However they are worded, all statements below give machine-learned estimates of the named method's results, not calculations or measurements. Some random noise has been added.

With the estimated HSE06 functional, the binding energy (neutral defects, isolated defects minus complex) for a Ba–Al defect pair (Ba_Si–Al_Si) in zinc-blende Si0.5Ge0.5 (#216, an ordered alloy) works out to 0.7 eV.
Estimated HSE06 predicts the incremental interstitial binding energy for an extra carbon atom between lattice sites attached to a cluster of two Bi substituted next to a vacancy in diamond-cubic Ge (Fd-3m) (remark: all defects neutral) to be about 2.4 eV.
Estimated HSE06 | the magnesium–vacancy pair in silicon (Si) | binding energy (positive if they attract) (between neutral defects) | 2.5 eV
Result for substitutional B complexed with a Ru interstitial in diamond cubic Si (Fd-3m), estimated HSE06 level, pairing energy for neutral defects (> 0 is attractive): 1.17 eV.
The estimated HSE06 result for the attachment energy (one extra neutral interstitial joining a neutral cluster, positive if bound) of titanium at an interstitial site bound to the PV cluster in diamond-cubic Ge is 3.6 eV.
For reference, the estimated HSE06 complex binding energy (neutral pair from neutral constituents, isolated defects minus complex) for the complex formed by N on a lattice site and a Nb interstitial (N$_{\mathrm{Si}}$–Nb$_{\mathrm{i}}$) in Si-I is 2.0 eV.
The predicted interstitial trapping energy for a dopant-vacancy complex of composition B3V in diamond cubic Si with interstitial tungsten attached (remark: all defects neutral), using estimated HSE06, is 4.4 eV.
Here the binding energy (positive if they attract) (between neutral defects) for bismuth on the germanium site adjacent to the germanium vacancy in zinc-blende SiGe (modeled as an ordered alloy) is given by estimated HSE06 as 1.86 eV.
In the estimated HSE06 description of an extra ruthenium atom between lattice sites held at a vacant site bordered by two Zn in substitutional positions in diamond-cubic germanium (Fd-3m) (remark: all defects neutral), the incremental interstitial binding energy is 2.6 eV.
[estimated HSE06] The interstitial-to-cluster binding energy for the lithium interstitial attached to a vacancy with one Ge on neighbouring lattice sites in Si-I (remark: all defects neutral) is 1.7 eV.
Here the complex binding energy (neutral defects, energy cost of separating the pair) for the Vac$_{Si}$-F$_{Ge}$ complex in zinc-blende Si$_{0.5}$Ge$_{0.5}$ (atomically ordered alloy) is given by estimated HSE06 as 1.9 eV.
The table lists the estimated HSE06 capture energy (drop in energy on adding one neutral interstitial to the neutral cluster) for one niobium atom in an interstitial position bound to the vacancy-centred Sb4V cluster in Si-I as 1.6 eV.
